Surrogate-model predictions

In on Sn's site next to Sc on Sn's site in rutile SnO2 (P42/mnm) was studied in estimated HSE06, where its neutral complex dissociation energy equals 0.73 eV. The Mg_Si-Na_i pair in 3C-SiC was studied in ML-predicted HSE06, where its reaction energy gain for Mg_Si(0) + Na_i(+1) → Mg_Si–Na_i(+1) equals 0.51 eV.